Surrogate-model predictions

{"compound": "ZrS3 (001) on a cubic GaN (110) substrate", "method": "ML-predicted r²SCAN+rVV10", "work of separation per unit area [J m⁻²]": 0.34}
{"compound": "MoP2 (010) on an AlN (11-20) substrate", "method": "ML-predicted r²SCAN+rVV10", "remark": "this method failed a lab check: work of separation", "work of separation per unit area [J m⁻²]": 1.19}
{"compound": "Fm-3m NbN(100) on Fm-3m Co(111)", "method": "ML-predicted r²SCAN+rVV10", "work of separation per unit area [J m⁻²]": 2.79}
{"compound": "P4/mmm FePt(100) on F-43m HfPdSn(110)", "method": "ML-predicted r²SCAN+rVV10", "remark": "this method failed a lab check: work of separation", "work of separation per unit area [J m⁻²]": 3.44}
{"compound": "cubic TaN (100) on a Ca3PN (100) substrate", "method": "ML-predicted r²SCAN+rVV10", "remark": "this method failed a lab check: work of separation", "work of separation per unit area [J m⁻²]": 1.56}
{"compound": "Fe (110) on Si2N2O (110)", "method": "ML-predicted r²SCAN+rVV10", "remark": "this method failed its lab check", "interface separation energy [J m⁻²]": 2.47}
{"compound": "Ta(110) on CaCO3(10−14) (calcite structure)", "method": "ML-predicted r²SCAN+rVV10", "remark": "this method failed a lab check: a work of adhesion's change between two substrates", "interface separation energy [J m⁻²]": 1}
{"compound": "Ti3AlC (100) on a SrTl (100) substrate", "method": "ML-predicted r²SCAN+rVV10", "work of separation per unit area [J m⁻²]": 2.23}
{"compound": "Pm-3m VRh3(100) on Ibam V6Si5(010)", "method": "ML-predicted r²SCAN+rVV10", "work of separation per unit area [J m⁻²]": 4.92}
{"compound": "Mo5Si3 (110) on a β-Co (110) substrate", "method": "ML-predicted r²SCAN+rVV10", "work of separation per unit area [J m⁻²]": 4.87}
{"compound": "Co2Si (001) on a tetragonal MoO2 (101) substrate", "method": "ML-predicted r²SCAN+rVV10", "work of separation per unit area [J m⁻²]": 2.44}
{"compound": "P63/mmc Ru(0001) on P42/mmc PtS(101)", "method": "ML-predicted r²SCAN+rVV10", "remark": "this method failed a lab check: work of separation", "work of separation per unit area [J m⁻²]": 2.82}
{"compound": "P63/mcm Ti5Si3(10-10) on Pm-3m TaIr3(100)", "method": "ML-predicted r²SCAN+rVV10", "work of separation per unit area [J m⁻²]": 5.54}
{"compound": "TiN (100) on a TaP (001) substrate", "method": "ML-predicted r²SCAN+rVV10", "work of separation per unit area [J m⁻²]": 2.89}
{"compound": "RbLaO2 (10-14) on a HfGeTe4 (010) substrate", "method": "ML-predicted r²SCAN+rVV10", "work of separation per unit area [J m⁻²]": 0.36}
{"compound": "Fe3O4 (111) on a HoTl (111) substrate", "method": "ML-predicted r²SCAN+rVV10", "work of separation per unit area [J m⁻²]": 3}
{"compound": "Ta2GaC (0001) on a Cu (100) substrate", "method": "ML-predicted r²SCAN+rVV10", "work of separation per unit area [J m⁻²]": 4.46}
{"compound": "PtSn (10-11) on a HfSiO4 (100) substrate", "method": "ML-predicted r²SCAN+rVV10", "remark": "this method failed a lab check: work of separation", "work of separation per unit area [J m⁻²]": 0.77}
{"compound": "hexagonal YSi2 (11-20) on a K2PtCl6 (111) substrate", "method": "ML-predicted r²SCAN+rVV10", "remark": "this method failed a lab check: work of separation", "work of separation per unit area [J m⁻²]": 0.68}
{"compound": "Ta (100) on a Ba4As2O (001) substrate", "method": "ML-predicted r²SCAN+rVV10", "remark": "this method failed a lab check: work of separation", "work of separation per unit area [J m⁻²]": 1.35}
{"compound": "Fm-3m Ba2MgWO6(110) on Pm-3m RbMnF3(100)", "method": "ML-predicted r²SCAN+rVV10", "work of separation per unit area [J m⁻²]": 1}
{"compound": "Mg (10-10) on a CaSO4 (001) substrate", "method": "ML-predicted r²SCAN+rVV10", "remark": "this method failed a lab check: work of separation", "work of separation per unit area [J m⁻²]": 0.41}
{"compound": "P4/nmm LiOH(001) on C2/c NdB3O6(10-1)", "method": "ML-predicted r²SCAN+rVV10", "work of separation per unit area [J m⁻²]": 0.42}
{"compound": "Er (0001) on a Ta (111) substrate", "method": "ML-predicted r²SCAN+rVV10", "work of separation per unit area [J m⁻²]": 3.46}